Estimates for ideal, clean interfaces

Ge(111) (Fd-3m) deposited on LiBr(110) (Fm-3m) by estimated r²SCAN+rVV10 => ideal work of separation (W_sep) 0.5 J/m2
AlTaO₄(010) (Pbcn) deposited on MgWO₄(010) (P2/c) by estimated r²SCAN+rVV10 => ideal work of separation (W_sep) 1.9 J/m2
P212121 BaSiO3(001) on R-3m KPrTe2(0001) by estimated r²SCAN+rVV10 => ideal work of separation (W_sep) 0.4 J/m2
WC-terminated W₂C(110) with a Ca(111) overlayer by estimated r²SCAN+rVV10 (remark: this method has passed no lab check, and failed one on pairs that react) => separation work 2.7 J/m2